- Ga3SiCP3 (space group Pmn21, #31): ML-r2SCAN meta-GGA total (electronic + ionic) dielectric constant 12.0
- Ag6SbAsSe8 (space group Pmn21, #31): ML-r2SCANh total (electronic + ionic) dielectric constant 11.9
- LaZr3F15 (space group Fd-3m): ML-r2SCAN meta-GGA total (electronic + ionic) dielectric constant 9.0
- Rb4MgAs2 (space group R-3m, #166): ML-r2SCAN and r2SCAN+rVV10 total (electronic + ionic) dielectric constant 8.4
- NiAlF5 (space group Immm): ML-r2SCAN+U and HSE06 total (electronic + ionic) dielectric constant 4.99
- magnesium thioindate (space group I-42m, #121): ML-r2SCAN+rVV10 total (electronic + ionic) dielectric constant 8.2
- Cd3ClF5 (space group P2/m): ML-r2SCAN and r2SCAN+rVV10 total (electronic + ionic) dielectric constant 8.4
- Y2MnTe4 (space group Fd-3m, #227): ML-r2SCAN+rVV10 and PBEsol+U total (electronic + ionic) dielectric constant 14.1
- EuErH2O4 (space group P21/m): ML-r2SCAN and HSE06 total (electronic + ionic) dielectric constant 14.1
- CuTaO3 (space group R-3c, #167): ML-r2SCANh total (electronic + ionic) dielectric constant 89
- Ra3Sc6Se8O4 (space group Pbcm, #57): ML-r2SCAN meta-GGA total (electronic + ionic) dielectric constant 18.8
- Sr7Mg14Al2BiSb15 (space group P-3m1, #164): ML-r2SCAN and r2SCAN+rVV10 total (electronic + ionic) dielectric constant 14.9
- PoZr7O16 (space group R-3m, #166): ML-r2SCAN meta-GGA total (electronic + ionic) dielectric constant 39.9
- Si2(GeN2)N2 (space group Aea2): ML-r2SCAN meta-GGA total (electronic + ionic) dielectric constant 8.3
- SrZnFeF7 (space group P-1, #2): ML-r2SCAN+U and HSE06 total (electronic + ionic) dielectric constant 9.8
- KCa2(HPO4)(H2PO4)3·2H2O (space group P1, #1): ML-r2SCAN meta-GGA total (electronic + ionic) dielectric constant 6.47
- WSe3O9 (space group P1, #1): ML-r2SCAN meta-GGA total (electronic + ionic) dielectric constant 14.6
- SrLa2Y3TiMoO12 (space group P-1, #2): ML-r2SCAN+U and HSE06 total (electronic + ionic) dielectric constant 27.0
- Li4Al3Si3O12Br (space group P-43n): ML-r2SCAN meta-GGA total (electronic + ionic) dielectric constant 5.02
- rubidium tetraiodozincate (space group P21, #4): ML-r2SCAN and r2SCAN+rVV10 total (electronic + ionic) dielectric constant 6.30
- dirubidium disulfide (space group P-62m, #189): ML-r2SCAN meta-GGA total (electronic + ionic) dielectric constant 5.17
- sodium tetrathioarsenate (space group P-421c, #114): ML-r2SCAN meta-GGA total (electronic + ionic) dielectric constant 10.5
- MnH22Rh6C26N6 (space group P4/n): ML-r2SCAN and r2SCAN+rVV10 total (electronic + ionic) dielectric constant 4.88
- AgGaMo2O8 (space group P-3m1, #164): ML-r2SCANh total (electronic + ionic) dielectric constant 8.4
- SbMg2GaO6 (space group P-42m, #111): ML-r2SCAN meta-GGA total (electronic + ionic) dielectric constant 11.0
- SrTeSe3 (space group Pnma, #62): ML-r2SCAN and r2SCAN+rVV10 total (electronic + ionic) dielectric constant 20.4
- Ru4Si5O20 (space group C2, #5): ML-r2SCAN meta-GGA total (electronic + ionic) dielectric constant 12.8
- TiC2O4 (space group P42/mbc, #135): ML-r2SCAN0 total (electronic + ionic) dielectric constant 11.6
- Zn10Te3Se4S3 (space group P212121, #19): ML-r2SCAN meta-GGA total (electronic + ionic) dielectric constant 10.0
- RbKBiF5 (space group Cmcm, #63): ML-HSE06 hybrid DFT total (electronic + ionic) dielectric constant 8.7
- C14H13NO4S (space group P21, #4): ML-HSE06 hybrid DFT total (electronic + ionic) dielectric constant 3.76
- BeSiO3 (space group Aem2, #39): ML-r2SCAN meta-GGA total (electronic + ionic) dielectric constant 4.91